Calculated results with some random noise added

Crystal, Symmetry, Case, Functional, Remark, Result
α-quartz SiO2, -, 1NN complex of substitutional Hf on the Si site with Sn at a site normally held by Si, approximate HSE06, -, +1/0 charge-state transition energy above the VBM 0.84 eV
wurtzite GaN, P63mc, C in place of one N atom next to Mn substituting for Ga, approximate HSE06, -, (0/-1) level measured from the valence band maximum 1.9 eV
"Hf0.5Zr0.5O2 in hafnia's polar orthorhombic form, with Hf and Zr in alternate (001) planes", -, Ga_Hf-Sc_Hf complex, approximate HSE06, the host may rearrange around Ga_Hf–Sc_Hf(0), position of the 0/-2 level above the VBM 1.15 eV
zinc-blende InP, F-43m, complex of N replacing a P atom and a vacancy on the In site, approximate HSE06, the host may rearrange around N_P–v_In(+5); N_P–v_In(+3) can rearrange into a lower defect; the host may rearrange around N_P–v_In(+3); N_P–v_In can rearrange into a lower defect; at or just beyond a band edge in HSE06, energy of the +5/+3 transition above the valence band top 0.24 eV
monoclinic Ga2O3, -, single Sn atom replacing Ga and the H_i defect side by side, approximate HSE06, -, +2/0 ionization level above the VBM 3.54 eV
polar orthorhombic HfO2, -, nearest-neighbour configuration of F at a site normally held by O and one Ti atom in place of a host Hf atom, approximate HSE06, -, transition level above valence band (+2/+1) 0.98 eV
4H-SiC, P63mc, F_i defect immediately neighbouring Ga at a site normally held by Si, approximate HSE06, at or just beyond a band edge in HSE06, +1/0 level relative to the VBM -0.11 eV
bixbyite Y2O3, -, N on O's site next to interstitial H, approximate HSE06, the host may rearrange around N_O–H_i(+5); N_O–H_i(+5) may not be converged, ε(+5/+4) above the valence band maximum 1.12 eV